Estimates for ideal, clean interfaces

{"formula": "MgAg(111)/InSe(0001) [P6_3/mmc]", "xc": "estimated r2SCAN+rVV10", "remark": "this method failed a lab check: work of separation", "work per unit area to separate the interface into two free surfaces [J/m2]": 0.56}
{"formula": "SrNbO3(101)/GeSe(001)", "xc": "estimated r2SCAN+rVV10", "remark": "this method failed a lab check: work of separation", "work per unit area to separate the interface into two free surfaces [J/m2]": 0.85}